Estimated by a model fitted to DFT

crystal	space group	system	functional	remark	result
HfO2	Pca21	C on O's site next to Lu on Hf's site	ML-estimated HSE06 hybrid DFT	-	pair binding energy (energy cost of separating the pair) for C_{O}^{-} + Lu_{Hf}^{-} -> (C_{O}–Lu_{Hf})^{2-} -0.26 eV
zinc-blende InP	F-43m	Fe on In's site next to Na on In's site	ML-HSE06 hybrid DFT	shallow levels aren't counted	double acceptor level (−/2−) above Ev 0.54 eV
calcium fluoride	Fm-3m	indium interstitial migration, fluorite-type, charge state +1	ML-estimated r2SCAN meta-GGA	-	migration barrier 1.16 eV
alpha-quartz germanium dioxide	-	bromine-indium pair (BrO–InGe)	ML-predicted HSE06 hybrid DFT	shallow levels aren't counted	donor level (+/0) above Ev 0.74 eV
3C-SiC	F-43m	Ag on Si's site next to Cu on C's site	surrogate HSE06 hybrid DFT	-	pair binding energy (energy cost of separating the pair) for Ag_{Si}^{0} + Cu_{C}^{0} -> (Ag_{Si}–Cu_{C})^{0} 2.54 eV
beryllium oxide	P6_3mc	sulfur interstitial migration, wurtzite, charge state 0	ML-predicted HSE06 hybrid DFT	-	migration barrier 1.54 eV
β-Ga2O3	C2/m	Hf on Ga's site next to Mo on Ga's site	surrogate HSE06 hybrid DFT	shallow levels aren't counted	double donor level (2+/+) above Ev 2.75 eV
2H-molybdenum disulfide	-	silicon-silicon pair (SiMo–SiMo)	ML-estimated HSE06 hybrid DFT	shallow levels aren't counted	acceptor level (0/−) above Ev 0.2 eV
CdTe	F-43m	W migration by the interstitial mechanism, zinc-blende, charge 0	ML-predicted r2SCAN meta-GGA	-	migration barrier 0.94 eV
corundum (alumina)	-	chlorine-iron pair (ClO–FeAl)	estimated HSE06 hybrid DFT	-	pair binding energy (energy cost of separating the pair) for neutral defects 4.89 eV
aluminum arsenide	-	silicon interstitial migration, charge state +2	ML-estimated r2SCAN meta-GGA	-	migration barrier 1.05 eV
gallium nitride	-	arsenic-vacancy pair (AsGa–VGa)	estimated HSE06 hybrid DFT	-	pair binding energy (energy cost of separating the pair) for p-type limit, EF = Ev 0.03 eV
aluminum nitride	-	iron-vacancy pair (FeAl–VAl)	ML-predicted HSE06 hybrid DFT	-	pair binding energy (energy cost of separating the pair) for Fe_{Al}^{0} + V_{Al}^{+} -> (Fe_{Al}–V_{Al})^{+} 0.19 eV
monoclinic ZrO2	P21/c	K on Zr's site next to Zn on Zr's site	ML-HSE06 hybrid DFT	-	pair binding energy (energy cost of separating the pair) for K_{Zr}^{3-} + Zn_{Zr}^{2-} -> (K_{Zr}–Zn_{Zr})^{5-} -0.54 eV
silicon	-	nitrogen-chromium pair (N_{Si}–Cr_{i})	ML-predicted HSE06 hybrid DFT	-	pair binding energy (energy cost of separating the pair) for N_{Si}^{0} + Cr_{i}^{+} -> (N_{Si}–Cr_{i})^{+} 1.19 eV
zinc-blende SiGe	F-43m	Cd on Ge's site next to interstitial F, an ordered alloy	surrogate HSE06 hybrid DFT	shallow levels aren't counted	transition level (−/3−) above Ev 1.07 eV
yttrium oxyfluoride	R-3m	bromine interstitial migration, rhombohedral, charge state +1	ML-predicted HSE06 hybrid DFT	-	migration barrier 1.26 eV
wurtzite ZnO	P63mc	F on O's site next to interstitial Fe	ML-predicted HSE06 hybrid DFT	-	pair binding energy (energy cost of separating the pair) for p-type limit, EF = Ev -1.44 eV
ordered Hf0.5Zr0.5O2	Pc	silver-vacancy pair (AgZr–VZr), alloy in an ordered configuration	ML-predicted HSE06 hybrid DFT	shallow levels aren't counted	acceptor level (0/−) above Ev 0.86 eV
TiO2	P42/mnm	Zn migration by the interstitial mechanism, rutile, charge 0	ML-predicted HSE06 hybrid DFT	-	migration barrier 0.66 eV
silica	P3_221	fluorine interstitial migration, α-quartz, charge state +1	surrogate HSE06 hybrid DFT	-	migration barrier 1.6 eV
YAG	Ia-3d	sulfur–vacancy pair moving on the oxygen sublattice, garnet, charge state +2	surrogate HSE06 hybrid DFT	-	migration barrier 1.88 eV
rhombohedral LaAlO3	R-3c	Ge on La's site next to In on La's site	surrogate HSE06 hybrid DFT	shallow levels aren't counted	transition level (+/−) above Ev 3.54 eV
cubic scandium oxide	Ia-3	bromine-hydrogen pair (Br_{O}–H_{i})	ML-estimated HSE06 hybrid DFT	-	pair binding energy (energy cost of separating the pair) for Br_{O}^{3+} + H_{i}^{+} -> (Br_{O}–H_{i})^{4+} -0.52 eV